Approximate values: calculated results with some random noise added.

For the segregation energy from bulk Ge of Si in place of Ge at the interface of GaAs on Ge(001) (1.55×10¹⁴ per cm²), approximate HSE06 yields -0.1 eV.
The approximate r2SCAN prediction for the dopant energy at the interface relative to that in bulk Si0.75Ge0.25 of tellurium occupying germanium or silicon sites at the interface of silicon grown on (001)-oriented Si0.75Ge0.25 (1.66×10¹⁴ cm⁻²) (remark: the alloy is an ordered stand-in) is about 0.0 eV.
The predicted segregation energy from bulk Si for zinc substituted for germanium or silicon at the interface of Ge grown on Si(001) (1.69×10¹⁴ cm⁻²), using approximate HSE06, is -0.90 eV.
The table lists the approximate r2SCAN dopant energy at the interface relative to that in bulk Si0.75Ge0.25 for C_Ge or C_Si at the Si0.75Ge0.25/Si(110) interface (0.6×10¹⁴ cm⁻²) (remark: the alloy is an ordered stand-in) as about -0.08 eV.
Entry for Se in place of Ge or Si at the interface of Si0.75Ge0.25 on Si(110) (1.19×10¹⁴ per cm²) (remark: the alloy is an ordered stand-in): approximate HSE06 dopant energy at the interface relative to that in bulk Si0.75Ge0.25 = about 0.14 eV.
With the approximate r2SCAN functional, the dopant energy at the interface relative to that in bulk Si0.5Ge0.5 for Be_Ge or Be_Si at the Si0.5Ge0.5/Si(110) interface (0.6×10¹⁴ cm⁻²) (remark: the alloy is an ordered stand-in) works out to about 0.1 eV.
Approximate r2SCAN predicts the dopant energy at the interface relative to that in bulk AlAs for Sn in place of Al or Ga at the interface of AlAs on GaAs(001) (1.56×10¹⁴ per cm²) to be 0.1 eV.
In this work, the dopant energy at the interface relative to that in bulk Al0.25Ga0.75N for In replacing Al or Ga at the interface of Al0.25Ga0.75N grown on GaN(0001) (2.85×10¹⁴ cm⁻²) at the approximate r2SCAN level is 0.05 eV.
For Fe replacing Al or Ga at the interface of AlAs grown on GaAs(001) (1.56×10¹⁴ cm⁻²), approximate HSE06 gives the dopant energy at the interface relative to that in bulk AlAs as about 0.0 eV.
Based on approximate HSE06, the dopant energy at the interface relative to that in bulk Si0.5Ge0.5 for lead replacing germanium or silicon at the interface of Si0.5Ge0.5 grown on (001)-oriented germanium (1.55×10¹⁴ cm⁻²) (remark: the alloy is an ordered stand-in) is estimated at -0.01 eV.
System: interstitial F at the Si/Si0.75Ge0.25(001) interface (1.66×10¹⁴ cm⁻²) (remark: the alloy is an ordered stand-in); functional: approximate r2SCAN; dopant energy at the interface relative to that in bulk Si0.75Ge0.25: -0.03 eV.
Within approximate r2SCAN, the segregation energy from bulk Si for Te_Ge or Te_Si at the Si0.75Ge0.25/Si(110) interface (0.6×10¹⁴ cm⁻²) (remark: the alloy is an ordered stand-in) comes to about -0.09 eV.
For the segregation energy from bulk Ge for sulfur occupying the germanium site at the interface of GaAs grown on (110)-oriented germanium (1.46×10¹⁴ cm⁻²) (remark: another sort of site lies lower), the approximate r2SCAN value is about -0.48 eV.
